Estimates for ideal, clean interfaces

* I4/mcm Fe2B(001) on Pm-3m LuMg(100): ML-estimated r2SCAN+rVV10 work of separation 4.29 J/m²
* rhombohedral Sr₂NBr(101̄1)/tetragonal LaCuOSe(101) interface: ML-estimated r2SCAN+rVV10 work of separation 0.7 J/m²